Q: What does ML-r2SCAN meta-GGA give for MgHfZr (P4/nmm, tetragonal)?
A: The spin-orbit-corrected cohesive energy E_coh is 4.43 eV per atom.

Q: What does ML-r2SCAN meta-GGA give for CuPd2Ni3 (P4/mmm, tetragonal)?
A: The spin-orbit-corrected cohesive energy E_coh is 4.27 eV per atom.

Task: estimate the ML-r2SCAN meta-GGA result for CaMnGaAl3 (Pmma).
Answer: spin-orbit-corrected cohesive energy E_coh 3.46 eV per atom

Q: What does ML-r2SCAN meta-GGA give for SrAuPt2 (P4/mmm, tetragonal)?
A: The spin-orbit-corrected cohesive energy E_coh is 4.40 eV per atom.

Q: What does ML-r2SCAN meta-GGA give for K2Mo4PbO14 (R-3m, rhombohedral)?
A: The spin-orbit-corrected cohesive energy E_coh is 5.22 eV per atom.

Q: What does ML-r2SCAN meta-GGA give for Ca6AuO12 (R-3, rhombohedral)?
A: The spin-orbit-corrected cohesive energy E_coh is 4.64 eV per atom.

Q: What does ML-r2SCAN meta-GGA give for HfTa2P (Cmcm, orthorhombic)?
A: The spin-orbit-corrected cohesive energy E_coh is 6.92 eV per atom.

Q: What does ML-r2SCAN meta-GGA give for Al5Ta5Cr2 (C2/m, monoclinic)?
A: The spin-orbit-corrected cohesive energy E_coh is 5.35 eV per atom.

Q: What does ML-r2SCAN meta-GGA give for AgNb(AsO4)2 (P-3m1, trigonal)?
A: The spin-orbit-corrected cohesive energy E_coh is 4.71 eV per atom.

Task: estimate the ML-r2SCAN+rVV10 result for Pa2H2IBr2Cl (Cm, monoclinic).
Answer: spin-orbit-corrected cohesive energy E_coh 4.15 eV per atom

Q: What does ML-r2SCAN+rVV10 give for Fe2CoPt3Au18 (Pmma, orthorhombic)?
A: The spin-orbit-corrected cohesive energy E_coh is 4.09 eV per atom.

Q: What does ML-r2SCAN meta-GGA give for MgTiTm2 (Fm-3m, cubic)?
A: The spin-orbit-corrected cohesive energy E_coh is 3.58 eV per atom.

Q: What does ML-r2SCAN meta-GGA give for HfPd7V2 (I4/mmm, tetragonal)?
A: The spin-orbit-corrected cohesive energy E_coh is 4.92 eV per atom.

Task: estimate the ML-r2SCAN meta-GGA result for Sc6Ga6Ge4IrAu (I4mm, tetragonal).
Answer: spin-orbit-corrected cohesive energy E_coh 4.37 eV per atom

Q: What does ML-r2SCAN meta-GGA give for Ti4Ag3Te2Pd2Pt (P-1, triclinic)?
A: The spin-orbit-corrected cohesive energy E_coh is 4.19 eV per atom.

Q: What does ML-r2SCAN+rVV10 give for C3H6IBi3S2 (C2/c, monoclinic)?
A: The spin-orbit-corrected cohesive energy E_coh is 3.46 eV per atom.

Task: estimate the ML-r2SCAN meta-GGA result for Ba2TeO3Cl4 (Cc, monoclinic).
Answer: spin-orbit-corrected cohesive energy E_coh 4.07 eV per atom

Task: estimate the ML-r2SCAN+rVV10 result for PtSeS (Pc, monoclinic).
Answer: spin-orbit-corrected cohesive energy E_coh 4.16 eV per atom

Q: What does ML-r2SCAN meta-GGA give for Mg5RhIr2 (Pbam)?
A: The spin-orbit-corrected cohesive energy E_coh is 3.68 eV per atom.

Q: What does ML-r2SCAN meta-GGA give for Cs2HfW3O12 (P4332, cubic)?
A: The spin-orbit-corrected cohesive energy E_coh is 6.28 eV per atom.

Task: estimate the ML-r2SCAN meta-GGA result for Ta4Nb7RuPt2S2 (P4/mmm, tetragonal).
Answer: spin-orbit-corrected cohesive energy E_coh 6.64 eV per atom

Q: What does ML-r2SCAN+rVV10 give for Os2NTe2Cl11 (C2/c)?
A: The spin-orbit-corrected cohesive energy E_coh is 3.02 eV per atom.

Task: estimate the ML-r2SCAN+rVV10 result for MnTaS4 (Pmn21, orthorhombic).
Answer: spin-orbit-corrected cohesive energy E_coh 4.94 eV per atom

Task: estimate the ML-r2SCAN meta-GGA result for YRhAg6 (P4/mmm, tetragonal).
Answer: spin-orbit-corrected cohesive energy E_coh 3.50 eV per atom

Q: What does ML-r2SCAN meta-GGA give for RaCa2TiO6 (P21/c, monoclinic)?
A: The spin-orbit-corrected cohesive energy E_coh is 5.57 eV per atom.

Task: estimate the ML-r2SCAN meta-GGA result for Ca2TaIr4Si3 (P-4m2).
Answer: spin-orbit-corrected cohesive energy E_coh 6.04 eV per atom

Q: What does ML-r2SCAN+rVV10 give for ordered AgSeBr0.5Cl0.5 (Pmm2, orthorhombic)?
A: The spin-orbit-corrected cohesive energy E_coh is 2.67 eV per atom.

Task: estimate the ML-r2SCAN meta-GGA result for ZrRe6W5 (Immm, orthorhombic).
Answer: spin-orbit-corrected cohesive energy E_coh 7.33 eV per atom

Task: estimate the ML-r2SCAN+rVV10 result for Ba2RhPd3Sb4 (P-4m2, tetragonal).
Answer: spin-orbit-corrected cohesive energy E_coh 4.22 eV per atom

Q: What does ML-r2SCAN meta-GGA give for Ba3PdSb2 (P-4, tetragonal)?
A: The spin-orbit-corrected cohesive energy E_coh is 3.69 eV per atom.

Q: What does ML-r2SCAN+rVV10 give for Sr2FeSb2 (Cmc21, orthorhombic)?
A: The spin-orbit-corrected cohesive energy E_coh is 3.59 eV per atom.

Q: What does ML-r2SCAN meta-GGA give for Zn2TaCu6 (P6/mmm, hexagonal)?
A: The spin-orbit-corrected cohesive energy E_coh is 3.72 eV per atom.